All results below come from a machine-learned surrogate that estimates what the named method would give; none is a calculation or measurement. Some random noise has been added.

Based on ML-predicted HSE06, the neutral binding energy (referenced to the two isolated neutral defects, positive if pairing is favoured) for a pair of adjacent defects in Ge comprising the Mn_i defect and the Ni_i defect is estimated at 1.1 eV.
For a system consisting of the C_i defect at the interface of Sb (arsenic type) on Si(001) (remark: an idealized interface), the ML-predicted r2SCAN interfacial segregation energy is -1.0 eV.
For one Sc atom in an interstitial position sitting between the Pd2Ga (relaxed from COD 8102983) film and the Si(110) surface (remark: an idealized interface), the ML-predicted r2SCAN segregation energy (negative when the best interface site is more stable than a site inside the semiconductor) is -2.2 eV.
In this work, the interfacial work of separation for a layer of Ta(110) on a substrate of HfO2(-111) (baddeleyite structure) with 4.6 N atoms per square nanometre sandwiched between them (remark: this method failed a lab check: a work of adhesion's change between two substrates) at the ML-predicted r2SCAN+rVV10 level is 1.81 J/m².
For a vacancy decorated with three Si and one C on adjacent substitutional sites in germanium, we find the ML-predicted HSE06 total binding energy (fully separated minus clustered, neutral charge states throughout) to be -0.2 eV.
The predicted work of separation (relaxed, with the impurity staying on whichever surface gives the lower energy) for Ru(0001) on ZrC(110) (rock salt structure) with 2/3 ML of H where the two meet (remark: this method has passed no lab check, and failed one on pairs that react), using ML-predicted r2SCAN+rVV10, is 2.7 J/m2.
If you need the dopant segregation energy for the LaSi/SiGe(001) heterointerface hosting Be at a site normally held by Si (remark: an idealized interface), ML-predicted r2SCAN gives about -1.1 eV.
